This document contains no calculations or measurements, only machine-learned estimates of what each named method would give. Some random noise has been added.

For Cu on Ge's site next to interstitial Zn in zinc-blende SiGe (F-43m, an ordered alloy), the binding energy of the complex (positive = bound) for neutral defects expected from ML-predicted hybrid DFT (HSE06) is about 2.1 eV.
Density functional theory with ML-predicted hybrid DFT (HSE06) puts the E_b (positive means attraction) for neutral pair from neutral constituents for a nearest-neighbor Bi_Ge–Cr_i pair in Ge at about 0.16 eV.
The ML-predicted hybrid DFT (HSE06) prediction for the binding energy (positive if they attract) (between neutral defects) of an arsenic–lithium defect pair (As_{Si}–Li_{Si}) in zincblende Si0.5Ge0.5 (F-43m, no. 216, an ordered alloy) is about 1.5 eV.
At the ML-predicted hybrid DFT (HSE06) level, the association energy (neutral pair from neutral constituents, > 0 is attractive) for Liᵢ-Nbᵢ in zinc-blende GeSi (F4̄3m, an ordered alloy) is about 1.0 eV.
As for Mn in an interstitial position adjacent to a substitutional Ag dopant in silicon, the binding energy of the complex for neutral defects (> 0 is attractive) with ML-predicted hybrid DFT (HSE06) comes out at 1.8 eV.
The ML-predicted hybrid DFT (HSE06) sequential binding energy (energy with which the preformed neutral cluster holds one further neutral interstitial) for diamond-cubic Ge (Fd-3m) containing the Al_i defect attached to the Te3V cluster is 1.9 eV.
In the ML-predicted hybrid DFT (HSE06) description of a sodium–sulfur defect pair (Na_Si–S_Ge) in zinc-blende Si0.5Ge0.5 (ordered arrangement of the alloy atoms), the complex binding energy for neutral pair from neutral constituents (energy cost of separating the pair) is about 3.46 eV.
The binding energy of the complex for neutral pair from neutral constituents (energy released on pairing) obtained with ML-predicted hybrid DFT (HSE06) for a complex of Sr at the Ge position and vanadium at the Si position in zinc blende SiGe (long-range-ordered alloy) is about 2.9 eV.
We report the ML-predicted hybrid DFT (HSE06) total cluster binding energy for the vacancy-centred P3ZnV cluster in Ge (remark: all defects neutral) as 5.5 eV.
The value we adopt for the ML-predicted hybrid DFT (HSE06) pair binding energy (neutral defects, positive means attraction) of the Fe_Si–Mn_Ge center in zinc-blende Si₀.₅Ge₀.₅ (F4̄3m, long-range-ordered alloy) is 1.7 eV.
Turning to the dopant-decorated vacancy BeTe3V in diamond-cubic Ge (Fd-3m), the ML-predicted hybrid DFT (HSE06) total binding energy (fully separated minus clustered, neutral charge states throughout) amounts to 8.06 eV.
We report the ML-predicted hybrid DFT (HSE06) incremental binding energy (separate cluster and interstitial minus the combined complex, all neutral) for an extra Mo atom between lattice sites attached to a vacancy whose nearest neighbours include four Al in diamond-cubic Ge (Fd-3m) as about 2.5 eV.
Density functional theory with ML-predicted hybrid DFT (HSE06) puts the pairing energy for neutral pair from neutral constituents (isolated defects minus complex) for a pair made of a substitutional Ta atom and a substitutional vanadium atom in silicon at 1.99 eV.
